Estimated by a model fitted to DFT

With ML-HSE06, we obtain for substitutional Si on the Al site immediately neighbouring Ba on the Al sublattice in α-Al2O3 (space group R-3c) (remark: shallow levels aren't counted) a E_C − ε(+3/+2) of 8.09 eV.
Calculations on diffusing Pd interstitials carrying total charge +4 in monoclinic HfO2 with ML-estimated HSE06 yield a diffusion barrier of 3.64 eV.
Calculations on substitutional Al on the Si sublattice paired with a F_C substitution in 4H-SiC with surrogate HSE06 yield a binding energy associated with Al_Si(-1) + F_C(+1) → Al_Si–F_C(0) of 1.39 eV.
With ML-predicted HSE06, we obtain for Ag on Si's site next to Sb on Si's site in silicon (remark: shallow levels aren't counted) a +1/0 thermodynamic level (from VBM) of 0.35 eV.
Calculations on a Sc_Zr substitution next to zinc replacing a zirconium atom in monoclinic ZrO2 (space group P21/c) with ML-estimated HSE06 (remark: shallow levels aren't counted) yield a ε(-1/-3) referenced to the valence band edge of 1.59 eV.